Surrogate-model predictions

| formula | symmetry | system | method | result |
|---|---|---|---|---|
| monoclinic HfO2 | P21/c | Si(Hf)–B(Hf) center | surrogate HSE06 hybrid DFT | complex binding energy (energy released on pairing) for (B(Hf)-Si(Hf)) (q = +3) from B(Hf) (q = +2) + Si(Hf) (q = +1) 0.88 eV |
| 4H-SiC | P63mc | K(i)–Zn(Si) center | estimated HSE06 hybrid DFT | complex binding energy (energy released on pairing) for (Zn(Si)-K(i)) (q = -1) from Zn(Si) (q = -2) + K(i) (q = +1) 1.38 eV |
| α-Al2O3 | - | V(Al)–Fe(Al) center | ML-predicted HSE06 hybrid DFT | complex binding energy (energy released on pairing) for (Fe(Al)-V(Al)) (q = +3) from Fe(Al) (q = +1) + V(Al) (q = +2) -0.23 eV |